Calculated results with some random noise added

## N2 O1 Si2 in Cmc21, As_i migration, orthorhombic, q=+1
approximate r2SCAN results
remark: At the highest saddle the closed shell isn't the lowest electronic state; If the spin changes on the way, to 2 unpaired electrons, the barrier in r2SCAN could be as low as 0.53 eV; If the spin changes on the way, to 2 unpaired electrons, the barrier in HSE06 could be as low as 0.58 eV
migration energy barrier along the [0 0 1] direction: 1.03 eV

## C1 Si1 in F-43m, Si-vacancy-assisted migration of Si-site Se, 3C, q=0, unpaired electrons: 2
approximate r2SCAN results
remark: In r2SCAN the search met a form with two or more host atoms on other elements' sites, 1.6 eV under the path's top
ΔE_m for 3D migration: 5.43 eV